{"formula": "RhOF", "sg": "P2/m", "xc": "ML-r2SCAN meta-GGA", "cohesive energy [eV/atom]": 4.3}
{"formula": "Np(AlH4)3", "sg": "Fm-3c", "xc": "ML-r2SCAN meta-GGA", "magnetic moment [μB per atom]": 0.09}